## ScNbC in P3m1
ML-r²SCAN results
reflectivity for light of wavelength 450 nm: 38.4 %

## Ca3BeZr6Cl18 in #167
ML-r²SCAN+rVV10 results
effective mass of holes in the a–b plane: 9.8 m₀

## Ag3NbO2Se2 in #35
ML-r²SCAN+SOC results
valence-band spin splitting: 14.80 meV

## Sr3WO6 in Pnma
ML-r²SCAN+U results
predicted direct-gap volume deformation potential a_V: -1.61 eV

## MgAl2Si in #10
ML-r²SCAN results
electronic density of states at the Fermi level N(E_F): 0.325 per eV per atom

## Ni9As8Sb2 in P-1
ML-r²SCAN results
electronic density of states at the Fermi level N(E_F): 0.455 per eV per atom

## double perovskite La2CoTiO6, (011) surface, from the bulk band edges
ML-r²SCAN+U results
EA: 2.36 eV

## Ca7Cl2F12 in #174, T = 300 K
ML-r²SCAN results
phonon frequency below which 50% of the heat is carried: 72.6 1/cm

## Cr2AgNb2 in P4/nmm
ML-r²SCAN+rVV10 results
maximum atomic magnetic moment μ_max: 2.57 μB

## La6GaTe in R3m
ML-r²SCAN results
reflectivity for light of wavelength 550 nm: 64.0 %

## InNbCrO6 in P42nm
ML-r²SCAN+U results
m_dh*: 2.75 m₀

## CaSnTe2 in #166
ML-r²SCAN+rVV10 results
atomization energy per atom: 3.72 eV atom⁻¹

## Pd8Al2Hf in #71
ML-r²SCAN results
CIELAB lightness L*: 79.5

## VSiO(SeO4)2 in #130
ML-r²SCAN+U results
predicted direct band gap: 2.54 eV

## Ga5As2O10Cl in #12
ML-r²SCAN shifted to the HSE06 gap results
theoretical maximum power conversion efficiency of a 0.5 μm thick solar cell from direct absorption: 0.0 %